Estimates, from a fitted model

Columns: ML-estimated Debye temperature Θ_D [kelvin]; ML-estimated thermal conductivity [W/(m K)]; ML-estimated bulk modulus [GPa]; ML-estimated mean atomic volume [Å³]
copper molybdenum sulfide (CuMo6S8) = 303, 2.9, 99, 17.4
Zr-Ni-Sn compound Zr1.31Ni2Sn1.69 = 349, 13, 136, 17.0
niobium iridium carbide (NbIr2C2) = 336, 20, 303, 11.7
In-Ga-Tm compound In3GaTm5 = 209, 7.0, 67, 26
silver silicide (AgSi15) = 515, 15, 88, 18.7
lanthanum barium cobalt oxide (LaBaCoO4) = 360, 2.2, 111, 14.5
Zr-Ni-Sn compound Zr2.53Ni2Sn0.47 [P42/mnm, no. 136] = 314, 12, 135, 17.5
BaSnSe2Ag2S2 = 172, 0.48, 35.3, 26
La-Pb-Rh compound LaPbRh [Pnma, no. 62] = 197, 4.8, 86, 24
samarium zirconium antimonide (Sm3ZrSb5) = 239, 9, 73, 26
neodymium indium antimonide (Nd3In4Sb4) = 198, 11, 55, 28
Hf4NC3 = 550, 40, 255, 12.4
erbium scandium phosphide (ErScP) = 345, 12, 86, 21
K2Sr3Mn2As6O21 = 351, 1.8, 62, 14.6
barium chromium ruthenium arsenide (BaCrRuAs2) = 257, 5.5, 65, 21
zirconium aluminum carbide (ZrAlC2) = 718, 29, 196, 11.8